compound; space group; functional; refractive index at 589 nm (along c)
K2CaYbAs2; #115; ML-r²SCAN+rVV10 shifted to the HSE06 gap; 2.54
PtPS; Pbca; ML-r²SCAN shifted to the HSE06 gap; 3.74
BaCa7Mn6Ti2O24; Amm2; ML-r²SCAN+U shifted to the HSE06 gap; 2.59
Li2LaScTe4; #10; ML-r²SCAN+rVV10 shifted to the HSE06 gap; 3.32
K3Na3Sc2Sb4O12; P-1; ML-r²SCAN shifted to the HSE06 gap; 1.93
Sr3SnBr8; C222; ML-r²SCAN+rVV10 shifted to the HSE06 gap; 1.91
Ta2O2(SeO4); #52; ML-r²SCAN+rVV10 shifted to the HSE06 gap; 2.23
Ga3(AsO4)(OLi)4; #62; ML-r²SCAN+U shifted to the HSE06 gap; 1.88
Sr2ZnSnS5; #36; ML-r²SCAN+rVV10 shifted to the HSE06 gap; 2.60
Ba2ZrO4; #139; ML-r²SCAN shifted to the HSE06 gap; 2.03
BaSrAc4MnTe9; #2; ML-r²SCAN+rVV10 shifted to the HSE06 gap; 2.92
Hg3F4; #122; ML-r²SCAN shifted to the HSE06 gap; 2.07